Approximate values from a learned model (not calculations)

glassy Se$_{40}$Sb$_{31}$As$_{18}$Te$_{11}$ / an ML model of a learned potential / mass density: 5.16 g/cm3
amorphous Ge35Ga16Se49 / an ML model of a learned potential / mass density: 4.72 g/cm3
glassy SiO$_{2}$-La$_{2}$O$_{3}$-Al$_{2}$O$_{3}$ (molar ratio 73.4:17.1:9.5) / an ML model of a learned potential / mass density: 3.51 g/cm3
glassy Te$_{63}$Ge$_{28}$Se$_{9}$ / an ML model of a learned potential / mass density: 5.17 g/cm3